Ir(111) on Ga2O3(0001) (corundum structure) / ML-r2SCAN+rVV10 with HSE06 band edges / n-type barrier height 2.37 eV
a-Al<sub>2</sub>O<sub>3</sub> with an Ag<sub>3</sub>Sr overlayer, interfacial oxygen 7 nm⁻² / ML-r2SCAN meta-GGA (remark: a learned potential made the glass; this method failed a lab check) / effective work function of the metal on the dielectric 4.37 eV
melt-quenched amorphous HfO<sub>2</sub>–SiO<sub>2</sub>–MgO (67 mol% HfO<sub>2</sub>, 25 mol% SiO<sub>2</sub>, 8 mol% MgO) / ML-r2SCAN+rVV10 (remark: a learned potential made the glass) / Young's modulus of elasticity 124 GPa
Mg8Te2Mo3W3O32 in P312 / ML-HSE06 hybrid DFT / high-frequency dielectric constant ε<sub>∞</sub> 3.78